Rough figures, taken from calculations and perturbed at random.

The approximate r²SCAN+rVV10 with HSE06 band edges number for the Schottky barrier Φ_n of the NiAl(110)/K₂Te(110) interface (remark: this method failed a lab check: a barrier's change between two metals on one substrate) is about 0.4 eV.
Question: For Mo3V on amorphous HfO2 (remark: a learned potential made the glass), what is the unrelaxed work of adhesion in approximate r²SCAN? Answer: 2.47 J m⁻².
The entry for O in place of As or P at the interface of In0.5Ga0.5As on InP(001) (1.43×10¹⁴ per cm²) records the approximate r²SCAN ΔE (substituting for P in InP atomic layer 2, relative to the main interface site) as -0.01 eV.
Based on approximate r²SCAN+rVV10, the interfacial work of separation for the YAlO₃(100)/cubic ZrO₂(110) interface is estimated at about 1.50 J m⁻².
With the approximate HSE functional, the binding energy of the complex (> 0 is attractive) for Y_{Hf}⁻ + V_{O}²⁻ -> (Y_{Hf}–V_{O})³⁻ for an Y–vacancy defect pair (Y_{Hf}–V_{O}) in zircon-type hafnium(IV) silicate works out to about -0.58 eV.
Within the approximate HSE approximation, the three-dimensional migration energy for interstitial S (Sᵢ) diffusion in 3C-carborundum (F-43m, cubic, charge state +2) takes the value about 2.9 eV.
Result for the Pb(111)/ZrSiO₄(100) interface, approximate r²SCAN+rVV10 with HSE06 band edges level, Schottky barrier Φ_n: 1.49 eV.
The approximate r²SCAN+rVV10 with HSE06 band edges number for the CBO (GaSe − SnSe₂) of GaSe on SnSe2 is about 1.72 eV.
The dopant energy in bulk In₀.₂₅Ga₀.₇₅N relative to bulk GaN for substitutional Zn on the Ga or In site at the In₀.₂₅Ga₀.₇₅N/GaN(0001) heterointerface (2.85×10¹⁴ per cm²), according to approximate r²SCAN, is about -0.32 eV.
As for a F–K defect pair (F_{O}–K_{Sn}) in alpha-tin(II) oxide (P4/nmm, tetragonal), the binding energy of the complex (> 0 is attractive) for neutral defects with approximate HSE comes out at 0.81 eV.
At the approximate r²SCAN level, the E(d = 5.45 Å) − E(nearest pair) for q = 0 (lowest found) for an Al–P defect pair (Al_{Si}–P_{Si}) in elemental silicon is about 0.4 eV.
The short answer is that the approximate HSE06 (VASP, unrelaxed, k points: 4, spin orbit: False) change in electron Schottky barrier height for a-Ti₀.₅₀Si₀.₅₀/Si interface model 8 with In_Si in plane 5 (site 3, 4 Si in the first shell) is 1.14 eV.
Q: What is the approximate r²SCAN+rVV10 with HSE06 band edges CBO (SnSe₂ − PbI₂) for the SnSe₂/PbI₂ vdW heterojunction? A: -1.0 eV.
For the VBO (Ge − Si) for the Ge-on-Si(110) heterointerface, the approximate r²SCAN value is about 0.95 eV.
For the metastable charge-state transition level (+/0) referenced to the VBM for a Hf–Li defect pair (Hf_{Si}–Liᵢ) in alpha-quartz silicon(IV) oxide (P3₂21, trigonal), the approximate HSE value is about 6.11 eV.
Method: approximate HSE; property: binding energy of the complex (> 0 is attractive) for Nb_{Ti}⁰ + Hᵢ⁰ -> (Nb_{Ti}–Hᵢ)⁰; structure: a Nb–H defect pair (Nb_{Ti}–Hᵢ) in rutile titanium(IV) oxide (remark: sensitive to the host's soft mode); value: 0.02 eV.
For the CBO (Mo₀.₇₅W₀.₂₅Te₂ − PtTeS) of the Mo₀.₇₅W₀.₂₅Te₂/PtTeS vdW heterojunction (remark: unreliable, as it has next to no gap), approximate r²SCAN+rVV10 with HSE06 band edges yields about 0.93 eV.
For the Pt(111)/In₄Se₃(010) interface (remark: this method failed a lab check: a barrier's change between two metals on one substrate), the Schottky barrier Φ_p expected from approximate r²SCAN+rVV10 with HSE06 band edges is about 0.25 eV.
